Learned estimates of DFT results for known or invented materials

Calculations on a-Si0.84P0.14Bi0.02O2.06 with ML-r²SCAN+rVV10 (remark: a learned potential made the glass) yield a dens. of 2.4 g/cm^3.
Calculations on tetragonal SrScS2F (111) (P4/mmm) with ML-r2SCAN meta-GGA yield an ionisation energy of 5.5 eV.